Machine-learning estimates, not calculations

ML-hybrid DFT (HSE06) predicts that a F<sub>i</sub>-Al<sub>Si</sub> pair in 4H-carborundum [P6<sub>3</sub>mc] (remark: shallow levels aren't counted) has a (0/2-) transition level above the valence band of 1.59 eV.
ML-hybrid DFT (HSE06) predicts that As on O's site next to C on O's site in α-quartz SiO2 [P3221] (remark: shallow levels aren't counted) has a (-/3-) transition level above the valence band of 6.74 eV.
ML-predicted hybrid DFT (HSE06) predicts that B on Hf's site next to Ta on Hf's site in monoclinic HfO2 [P21/c] (remark: shallow levels aren't counted) has a (2-/3-) triple acceptor level above the valence band of 5.41 eV.